Surrogate-model predictions

{"compound": "R3m NiS (11-20) grown on Pnma IrSi (101)", "method": "ML-predicted r2SCAN+rVV10", "work of separation per unit area [J/m^2]": 1.73}
{"compound": "P6₃/mmc Tc (0001) grown on R-3m RbErS₂ (10-14)", "method": "ML-predicted r2SCAN+rVV10", "remark": "this method failed a lab check: work of separation", "work of separation per unit area [J/m^2]": 1.34}